Estimated by a model fitted to DFT

[ML-predicted r2SCAN] zinc-blende CdTe, interstitial Ti atoms with charge +2: migration energy = 1.06 eV